compound; functional; remark; formation energy per atom (E_form) [eV/atom]
titanium-aluminum metallic glass (85 at.% Ti and 15 at.% Al); ML-r2SCAN meta-GGA; a learned potential made the glass; 0.0